These calculated values have been blurred a little, so none is exact

| Formula | Space group | System | Functional | Remark | Result |
|---|---|---|---|---|---|
| AlN | - | O_{N}–Zr_{Al} center | approximate HSE06 | - | charge-state transition level (0/-) referenced to the VBM 4.87 eV |
| 4H-SiC | P63mc | Ga on Si's site | approximate HSE06 | - | charge-state transition level (0/-) referenced to the VBM 0.35 eV |
| Si | - | Au_{Si}–C_{Si} center | approximate HSE06 | - | charge-state transition level (+/0) referenced to the VBM 0.2 eV |
| 2H-WSe2 | P63/mmc | Cl on Se's site next to Re on W's site | approximate HSE06 | the donor level of Re_W is probably too deep | binding energy of the complex for neutral defects (energy released on pairing) 0.9 eV |
| alpha-quartz GeO₂ | P3₁21 | Hᵢ–Hᵢ center | approximate HSE06 | - | binding energy of the complex for (Hᵢ-Hᵢ)²⁺ from Hᵢ⁺ + Hᵢ⁺ (energy released on pairing) -1.1 eV |
| ferroelectric orthorhombic HfO₂ | - | Al_{Hf}–Hᵢ center | approximate HSE06 | - | charge-state transition level (0/2-) referenced to the VBM 4.37 eV |
| SrTiO3 | I4/mcm | Mg migration by the interstitial mechanism, tetragonal, charge +2 | approximate r²SCAN | - | ΔE_m for 3D migration 0.71 eV |
| bixbyite In2O3 | Ia-3 | Mg on In's site next to Zr on In's site | approximate HSE06 | - | binding energy of the complex for (Mg_{In}-Zr_{In})⁰ from Mg_{In}⁻ + Zr_{In}⁺ (energy released on pairing) 0.11 eV |
| m-ZrO₂ | - | Cl_{O}–Y_{Zr} center | approximate HSE06 | the host may rearrange around Cl_O–Y_Zr(+2); the host may rearrange around Cl_O(+3) | binding energy of the complex for (Cl_{O}-Y_{Zr})²⁺ from Cl_{O}³⁺ + Y_{Zr}⁻ (energy released on pairing) 0.8 eV |
| anatase TiO₂ | I4₁/amd | Vac_{Ti}-mediated Sr_{Ti} diffusion, 6- charge state | approximate r²SCAN | The guest and the vacancy have formal charges of one sign, so they may repel, and be kept together only by the definition | migration energy along [1 0 0] 1.87 eV |
| beta-Ga₂O₃ | - | C_{O}–F_{O} center | approximate HSE06 | - | binding energy of the complex for (C_{O}-F_{O})⁺ from C_{O}⁰ + F_{O}⁺ (energy released on pairing) 0.21 eV |
| zinc-blende SiGe | F-43m | vacancy of Si next to interstitial O, an ordered alloy | approximate HSE06 | v_Si–O_i(-2) can rearrange into a lower defect | binding energy of the complex for (Vac_{Si}-Oᵢ)²⁻ from Vac_{Si}²⁻ + Oᵢ⁰ (energy released on pairing) 0.85 eV |
| GaN | - | Al_{Ga}–Mn_{Ga} center | approximate HSE06 | - | binding energy of the complex for (Al_{Ga}-Mn_{Ga})²⁺ from Al_{Ga}⁰ + Mn_{Ga}²⁺ (energy released on pairing) 0.22 eV |
| cubic Y₂O₃ | - | Zr_{Y}–Vac_{Y} center | approximate HSE06 | the host may rearrange around Zr_Y–v_Y(+1) | charge-state transition level (+/2-) referenced to the VBM 1.41 eV |
| fluorite CaF₂ | - | Na_{Ca}–Na_{Ca} center | approximate HSE06 | - | charge-state transition level (-/2-) referenced to the VBM 2.58 eV |
| β-Si₃N₄ | P6₃/m | Al_{Si}–O_{N} center | approximate HSE06 | - | binding energy of the complex for E_F = E_v + E_g/2 (energy released on pairing) 1.47 eV |